Within ML-r2SCAN with HSE06 band edges, Al replacing Zn in Zn2TiO4 [P4322] (Δμ at the growth limit of lowest defect ΔHf) (remark: further charges may be stable) is found to have a formation energy with Fermi level in mid gap of -0.97 eV. a cubic TiW(111) [bcc (111)] contact on trigonal CaMg2As2(0001) was studied in ML-r2SCAN+rVV10 with HSE06 band edges (remark: this method failed a lab check), where its electron barrier equals 0.55 eV. Within ML-r²SCAN, NiIrCu6 [P4/mmm] is found to have an estimated band gap of 0.00 eV. Within ML-HSE06 + SOC, AlAs/In0.25Al0.75As0.5625P0.4375 on Si0.5625Ge0.4375(110) (remark: this method failed a lab check) is found to have a hole barrier from the first layer into the second of 0.01 eV. Within ML-r2SCAN+rVV10, tetragonal V3B2(100) grown on cubic gallium phosphide (100) (remark: this method failed a lab check) is found to have a work of separation of 3.83 J/m². Within an ML model of the study of adsorption in HSE06+D4 (starting from r2SCAN's structures), a (001)-oriented Ni37W2O40 surface [P-1] is found to have an adsorption energy of CO by HSE06+D4 of -1.65 eV. Within ML-r2SCAN with HSE06 band edges, Ti replacing Ta in SrGaTaO5 [C2/c] (Δμ at the growth limit of lowest defect ΔHf) (remark: further charges may be stable) is found to have a formation energy with Fermi level in mid gap of 0.43 eV. Within ML-r2SCANh, Si2PoO6 [C2/c] (remark: without LO-TO splitting) is found to have a highest zone-center phonon of 1097 cm-1.